Approximate values from a learned model for materials that may not exist:

[ML-r2SCAN] Ruddlesden–Popper BaLa2In2O7, at 300 K: phonon thermal conductivity κ_ph in grains of size 100 nm = 1.81 W/m·K
[ML-r2SCAN] Ba6Nb2O11 (P1): largest longitudinal component of the piezoelectric stress tensor in any direction = 0.16 C m⁻²
[ML-r2SCAN] Sr4Ca3YCu4Ni8 (P4/mmm): reflectance at a wavelength of 650 nm = 54.2 %
[ML-r2SCAN+rVV10] film of InBi(001) (P4/nmm) on YCuO2(10-10) (P6_3/mmc): shortest interatomic distance across the interface = 2.83 Å